Surrogate-model predictions

the Sc(0001)–ReB2(11−20) (rhenium diboride type) interface was studied in ML-predicted r2SCAN+rVV10 (remark: this method has passed no lab check, and failed one on pairs that react), where its work of separation equals 4.7 J/m².
Within ML-predicted r2SCAN+rVV10, P21 HfZrO4(10-2) [ferroelectric hafnia (210)] on Pna21 CdP2(100) is found to have a work of separation of 1.2 J/m².
Within ML-predicted r2SCAN+rVV10, hexagonal Ti(0001)/cubic ZrW2(111) is found to have a work of separation of 5.7 J/m².
Within ML-predicted r2SCAN+rVV10, orthorhombic Sr2Si(010)/trigonal GaPO4(0001) is found to have a work of separation of 2.8 J/m².
Within ML-predicted r2SCAN+rVV10, hexagonal Pt2Si3(0001)/orthorhombic Nb3B4(001) is found to have a work of separation of 4.3 J/m².
orthorhombic Cu3Sn(001)/rhombohedral NaN3(01-12) was studied in ML-predicted r2SCAN+rVV10 (remark: this method failed a lab check: work of separation), where its work of separation equals 0.4 J/m².
Within ML-predicted r2SCAN+rVV10, cubic Nb3Pt(110)/orthorhombic In4Te3(010) (remark: this method failed a lab check: work of separation) is found to have a work of separation of 1.7 J/m².
Within ML-predicted r2SCAN+rVV10, monoclinic TaSe3(001)/monoclinic HgCdO2(11-1) (remark: this method failed a lab check: work of separation) is found to have a work of separation of 0.6 J/m².
Within ML-predicted r2SCAN+rVV10, hexagonal NbB2(10-11)/cubic Nb3Au(110) is found to have a work of separation of 4.2 J/m².
Within ML-predicted r2SCAN+rVV10, cubic Au(111)/cubic Ba3SnO(111) is found to have a work of separation of 2.1 J/m².
W(100) [Im-3m]/cubic YNiSb(100) was studied in ML-predicted r2SCAN+rVV10 (remark: this method failed a lab check: work of separation), where its work of separation equals 3.2 J/m².
cubic ZrRh3(110)/hexagonal Tm(0001) was studied in ML-predicted r2SCAN+rVV10, where its work of separation equals 4.6 J/m².